{"compound": "YNiBeB", "space_group": "P212121", "method": "ML-PBEsol", "bulk modulus K [GPa]": 123}
{"compound": "AgScV2Te4", "space_group": "R3m", "method": "ML-r2SCAN", "ε_∞ (r2SCAN)": 12.7}
{"compound": "AgK2Sb", "space_group": "Cmcm, No. 63", "method": "ML-r²SCAN+rVV10", "m_e* [mₑ]": 0.41}
{"compound": "AlF3", "space_group": "Pm-3m", "system": "(100) surface, from the bulk band edges", "method": "ML-HSE06", "E_vac − E_VBM [eV]": 12.06}
{"compound": "Se4SnZn2", "space_group": "I-4, No. 82", "system": "point defect Li_Zn, in the growth that favours it most", "method": "ML-r²SCAN+rVV10 with HSE06 band edges", "remark": "further charges may be stable", "E_form (E_F at midgap) [eV]": 0.34}
{"compound": "(131) Mg2Sc2Se5 surface", "space_group": "C222, No. 21", "method": "ML-r²SCAN+rVV10", "surface energy per unit area [J/m^2]": 0.67}
{"compound": "amorphous Sc2O3–Lu2O3–SrO (53.2 mol% Sc2O3, 27 mol% Lu2O3, 19.8 mol% SrO)", "method": "ML-r²SCAN+rVV10", "remark": "a learned potential made the glass", "Young's modulus of elasticity [GPa]": 116}
{"compound": "FeInMg3N4", "space_group": "P-42m, No. 111", "method": "ML-r²SCANh", "predicted energy gap [eV]": 1.99}